Compound	Space group	System	Functional	Remark	Result
monoclinic strontium aluminate	P2_1/c	-	ML-r²SCAN	-	isotope-pure κph at T = 300 K, averaged over directions (BTE, r2SCAN) 2.27 W m⁻¹ K⁻¹
non-crystalline Sb39Ga17Te33Si11	-	-	ML-r²SCAN+rVV10	a learned potential made the glass	E_form -0.03 eV/atom
non-crystalline Nb41Sb12Te47	-	-	ML-r²SCAN+rVV10	a learned potential made the glass	dens. 6.34 g/cm^3
orthorhombic Hf4NaN2	Cmcm	V(N)⁰ defect, N-rich	ML-r²SCAN	-	formation enthalpy 4.13 eV
TiTe2/1L α-In2Se3 (tetrahedral In down) junction	-	-	ML-r²SCAN+rVV10 with HSE06 band edges	this method failed a lab check	n-type barrier height 1.00 eV
HfTe2/1L SnSe junction	-	-	ML-r²SCAN+rVV10	-	unrelaxed interfacial cleavage energy 0.33 J m-2
In0.3125Ga0.6875As0.6875P0.3125/Hg0.3125Cd0.5625Mg0.125S heterojunction (substrate: InP(001))	-	-	ML-HSE06 + spin-orbit coupling	this method failed a lab check	conduction band offset ΔEc (positive if lower in In0.3125Ga0.6875As0.6875P0.3125) -0.30 eV
monoclinic ScTaZr4S18	Pm	-	ML-vdW-DF-cx	-	ΔEf -1.21 eV/atom
OsAl2 (101) [I4/mmm]/CuInS2 (110) [I-42d] stack	-	-	ML-r²SCAN+rVV10 with HSE06 band edges	-	valence band offset ΔEv (positive if lower in CuInS2) 0.77 eV
triclinic V2Cu2BrClO6	P1	-	ML-r²SCAN and HSE06	-	static k value 9.7
In0.625Ga0.375As/InP heterojunction (substrate: InAs(001))	-	-	ML-HSE06 + spin-orbit coupling	this method failed a lab check	valence band offset ΔEv (positive if lower in InP) 0.36 eV
orthorhombic ErAu6In6	Immm	-	ML-r²SCAN, quasi-harmonic to first order	-	direction-averaged linear expansion coefficient αL(300 K) computed with the r2SCAN functional 18.4 ppm/K